Estimates, from a fitted model

ML-estimated direct bandgap of BaCuErSe3 at 300 K: 2.32 eV